Predictions of a model fitted to DFT.

Within ML-r2SCAN meta-GGA, amorphous S50Ti35Ta15 oxide (remark: a learned potential made the glass) is found to have an estimated bandgap energy with band tails included of 2.76 eV.

amorphous As76Y24 oxynitride with 39% N was studied in ML-r2SCAN meta-GGA (remark: a learned potential made the glass), where its estimated bandgap energy with band tails included equals 2.63 eV.

melt-quenched amorphous S0.61Ga0.36Si0.03 was studied in ML-HSE06 hybrid DFT (remark: a learned potential made the glass), where its estimated band gap Eg excluding band-tail states equals 2.97 eV.

melt-quenched amorphous Si0.63Ta0.26Ti0.11O2.13 was studied in ML-r2SCAN meta-GGA (remark: a learned potential made the glass), where its estimated bandgap energy with band tails included equals 3.72 eV.

melt-quenched amorphous lanthanum germanium yttrium oxynitride (La0.49Ge0.39Y0.12O0.865N0.553) was studied in ML-r2SCAN meta-GGA (remark: a learned potential made the glass), where its estimated bandgap energy with band tails included equals 2.79 eV.

melt-quenched amorphous tantalum yttrium silicon oxynitride (Ta0.54Y0.25Si0.21O1.33N0.543) was studied in ML-r2SCAN meta-GGA (remark: a learned potential made the glass), where its estimated bandgap energy with band tails included equals 2.82 eV.

amorphous Ge67Ta33 oxynitride with 35% N was studied in ML-HSE06 hybrid DFT (remark: a learned potential made the glass), where its estimated bandgap energy with band tails included equals 3.29 eV.

melt-quenched amorphous S0.61Sb0.21Ge0.18 was studied in ML-r2SCAN+D3 (remark: a learned potential made the glass), where its estimated band gap Eg excluding band-tail states equals 2.13 eV.

amorphous Ta64Si36 oxide was studied in ML-r2SCAN meta-GGA (remark: a learned potential made the glass), where its estimated bandgap energy with band tails included equals 3.85 eV.

Within ML-HSE06 hybrid DFT, amorphous Al50As41Ti9 oxide (remark: a learned potential made the glass) is found to have an estimated bandgap energy with band tails included of 4.62 eV.

amorphous Ta65Si31Ti4 oxynitride with 32% N was studied in ML-r2SCAN meta-GGA (remark: a learned potential made the glass), where its estimated bandgap energy with band tails included equals 2.42 eV.

Within ML-HSE06 hybrid DFT, melt-quenched amorphous aluminum yttrium oxynitride (Al0.83Y0.17O0.982N0.345) (remark: a learned potential made the glass) is found to have an estimated bandgap energy with band tails included of 4.05 eV.

melt-quenched amorphous S0.51As0.28Ge0.21 was studied in ML-HSE06 hybrid DFT (remark: a learned potential made the glass), where its estimated band gap Eg excluding band-tail states equals 2.48 eV.

Within ML-HSE06 hybrid DFT, amorphous Al40Sc36Se13Ta11 oxide (remark: a learned potential made the glass) is found to have an estimated bandgap energy with band tails included of 4.91 eV.

Within ML-HSE06 hybrid DFT, melt-quenched amorphous Ta0.82La0.18O2.32 (remark: a learned potential made the glass) is found to have an estimated bandgap energy with band tails included of 4.69 eV.

Within ML-HSE06 hybrid DFT, amorphous La49Si28Ta17Ti6 oxide (remark: a learned potential made the glass) is found to have an estimated bandgap energy with band tails included of 5.12 eV.